Surrogate-model predictions

Formula	Symmetry	Case	Method	Remark	Result
m-HfO2	-	one Ti atom in place of a host Hf atom and P occupying one O site side by side	ML-HSE06	shallow levels aren't counted	ε(+5/+3) − E_V 1.83 eV
wurtzite GaN	P63mc	Mg on Ga's site next to Y on Ga's site	ML-HSE06	shallow levels aren't counted	transition level above valence band (0/-1) 0.21 eV